Machine-learning estimates, not calculations

We ran ML-estimated HSE06 on a nearest-neighbor Sb_Sn–C_O pair in alpha-SnO (P4/nmm, no. 129) and found that its association energy (C_O[0] + Sb_Sn[1+] ⇌ (C_O-Sb_Sn)[1+], positive if bound) is 0.54 eV. We ran surrogate HSE06 on a nearest-neighbor K_i–In_Hf pair in monoclinic HfO2 and found that its association energy (In_Hf[1−] + K_i[1+] ⇌ (In_Hf-K_i)[0], positive if bound) is 0.54 eV. We ran ML-predicted HSE06 on a nearest-neighbor Bi_Si–Ba_Si pair in Si (remark: shallow levels aren't counted) and found that its double donor level (1+/2+) above Ev is 0.07 eV. We ran ML-estimated HSE06 on a nearest-neighbor H_i–Zn_Si pair in β-Si3N4 and found that its association energy (Zn_Si[1−] + H_i[1+] ⇌ (Zn_Si-H_i)[0], positive if bound) is 1.26 eV.